Surrogate-model predictions

Calculations on the Co_C-Mg_Si pair in 4H-SiC with ML-estimated HSE06 yield a binding energy (positive if they attract) (between neutral defects) of 3.11 eV. With surrogate HSE06, we obtain for Mo on La's site next to interstitial F in hexagonal La2O3 a complex binding energy with E_F at the conduction band's bottom of -0.05 eV. Calculations on a nearest-neighbor pair of an antimony atom occupying a germanium site and magnesium at a germanium site in rutile GeO2 with ML-HSE06 yield a binding energy evaluated at mid-gap of 0.93 eV. With surrogate HSE06, we obtain for a K interstitial beside a Be atom at an interstitial site in silicon (remark: shallow levels aren't counted) a +3/+1 transition level relative to the CBM (downward) of 1.11 eV. With estimated HSE06, we obtain for the nearest-neighbour configuration of the Sn-on-Al substitution and a single Nb atom replacing La in rhombohedral LaAlO3 a binding energy with pair and constituents neutral of 0.44 eV. Calculations on N on the O site paired with a O vacancy in the -1 charge state in HfO2 (monoclinic) with ML-predicted r2SCAN yield a migration barrier of 3.04 eV. With ML-estimated HSE06, we obtain for an extra K atom between lattice sites and the Cl_i defect side by side in α-GaN a charge-conserving binding energy for Cl_i(+1) + K_i(+1) → Cl_i–K_i(+2) of -0.11 eV. Calculations on Fe on Al's site next to a vacancy of N in wurtzite AlN with estimated HSE06 yield a binding energy in the neutral charge state of 2.61 eV. Calculations on the Li_Mg-F_i pair in rock-salt MgO with ML-estimated HSE06 yield a neutral binding energy of 1.6 eV. Calculations on P at a site normally held by C and interstitial Mn side by side in C (Fd-3m) with estimated HSE06 (remark: shallow levels aren't counted) yield a thermodynamic charge transition level (0/-1) from the valence band of 5.23 eV. Calculations on N on S's site next to Y on W's site in tungstenite (WS2) (P63/mmc) with surrogate HSE06 yield a reaction energy gain for N_S(0) + Y_W(-1) → N_S–Y_W(-1) of 0.56 eV. Calculations on B on Al's site next to Ga on Al's site in corundum (Al2O3) with ML-estimated HSE06 yield an energy gain upon B_Al(+2) + Ga_Al(0) → B_Al–Ga_Al(+2) of 0.12 eV. With surrogate r2SCAN, we obtain for Y_int^+1 in Sc2O3 (bixbyite) a migration enthalpy of 1.81 eV. Calculations on B in place of one Si atom paired with I in place of one O atom in α-quartz SiO2 with ML-estimated HSE06 (remark: shallow levels aren't counted) yield an energy of the +3/+2 transition above the valence band top of 0.14 eV. Calculations on the nearest-neighbour configuration of an extra N atom between lattice sites and an extra C atom between lattice sites in diamond-cubic Ge (Fd-3m) with ML-HSE06 yield a charge-neutral pair binding energy of 2.52 eV. Calculations on the first-neighbour pair formed by substitutional Al on the In site and H at an interstitial site in cubic In2O3 with ML-predicted HSE06 yield a binding energy (Fermi level at mid-gap) of 0.23 eV.